These calculated values have been blurred a little, so none is exact

hexagonal boron nitride, Al_B-N_B pair; approximate HSE06; binding energy of the complex (Al_B (q = 0) + N_B (q = 0) → (Al_B–N_B) (q = 0), isolated defects minus complex) 0.02 eV
ZB gallium(III) arsenide, Si_As-V_As pair; approximate HSE06 (remark: v_As can rearrange into a lower defect); binding energy of the complex (Si_As (q = -1) + V_As (q = -1) → (Si_As–V_As) (q = -2), isolated defects minus complex) 0.03 eV
diamond cubic silicon, Ge_Si-Zn_Si pair; approximate HSE06; binding energy of the complex (Ge_Si (q = 0) + Zn_Si (q = -2) → (Ge_Si–Zn_Si) (q = -2), isolated defects minus complex) -0.25 eV
hafnium dioxide in Pca2_1, No. 29, N_O-Y_Hf pair; approximate HSE06; binding energy of the complex (neutral pair from neutral constituents, isolated defects minus complex) 1.47 eV
quartz (silicon dioxide) in P3_221, No. 154, F_O-N_O pair; approximate HSE06; binding energy of the complex (F_O (q = -1) + N_O (q = -1) → (F_O–N_O) (q = -2), isolated defects minus complex) -0.8 eV
wurtzite GaN in P63mc, Mn on Ga's site next to interstitial Ga; approximate HSE06 (remark: Mn_Ga–Ga_i(+2) has rearranged away from the named sites); binding energy of the complex (Mn_Ga (q = -1) + Ga_i (q = +3) → (Mn_Ga–Ga_i) (q = +2), isolated defects minus complex) 3.81 eV
3C-silicon carbide, B_Si-N_C pair; approximate HSE06; binding energy of the complex (B_Si (q = -1) + N_C (q = +1) → (B_Si–N_C) (q = 0), isolated defects minus complex) 0.93 eV
magnesia in Fm-3m, No. 225, Al_Mg-V_O pair; approximate HSE06; binding energy of the complex (Al_Mg (q = +1) + V_O (q = 0) → (Al_Mg–V_O) (q = +1), isolated defects minus complex) 0.17 eV
IGZO in P2/m, No. 10, Zn_Ga-V_In pair, alloy in an ordered configuration; approximate HSE06 (remark: Zn_Ga–v_In(0) can rearrange into a lower defect; the host may rearrange around Zn_Ga–v_In(0); Zn_Ga–v_In can rearrange into a lower defect; the host may rearrange around v_In(0)); binding energy of the complex (Zn_Ga (q = 0) + V_In (q = 0) → (Zn_Ga–V_In) (q = 0), isolated defects minus complex) 0.1 eV
beta-gallia, C_O-Hf_Ga pair; approximate HSE06; binding energy of the complex (neutral pair from neutral constituents, isolated defects minus complex) 0.75 eV
α-aluminium oxide, F_O-Hf_Al pair; approximate HSE06; binding energy of the complex (F_O (q = +1) + Hf_Al (q = -1) → (F_O–Hf_Al) (q = 0), isolated defects minus complex) 2.06 eV
bixbyite indium sesquioxide, Al_In-C_O pair; approximate HSE06 (remark: the host may rearrange around C_O(+4)); binding energy of the complex (Al_In (q = 0) + C_O (q = +4) → (Al_In–C_O) (q = +4), isolated defects minus complex) 1.33 eV